Rough figures, taken from calculations and perturbed at random.

For a system consisting of the Ta-N pair (Ta(W)–N(Se)) in 2H-tungsten(IV) selenide, the approximate HSE E_b (neutral defects, isolated defects minus complex) is about 0.2 eV.
For the Si-Mg pair (Si(B)–Mg(B)) in c-boron nitride, approximate HSE gives the E_b (neutral defects, isolated defects minus complex) as about 6.12 eV.
Next is the La-Cl pair (La(Al)–Cl(O)) in alpha-aluminum(III) oxide, where approximate HSE puts the E_b (neutral defects, isolated defects minus complex) at about 0.4 eV.
The approximate HSE data give the E_b (neutral defects, isolated defects minus complex) for the vacancy-Cl pair (Vac(Se)–Cl(Se)) in zinc-blende ZnSe (remark: the host may rearrange around Cl_Se–v_Se(0)) as about 0.91 eV.
For reference, the approximate HSE E_b (neutral defects, isolated defects minus complex) for the Sn-Li pair (Sn(Zn)–Li(Zn)) in wurtzite zinc monoxide (remark: a level of Li_Zn(0) may be missing; Li_Zn probably holds its hole too weakly here) is about 3.3 eV.
With exchange and correlation described by approximate HSE, the E_b (neutral defects, isolated defects minus complex) for the Sn-In pair (Sn(Si)–In(Si)) in diamond cubic elemental silicon (Fd-3m) is 0.23 eV.
Evaluating the E_b (neutral defects, isolated defects minus complex) for the O-N pair (O(N)–N(B)) in hexagonal boron nitride with approximate HSE gives about 3.44 eV.
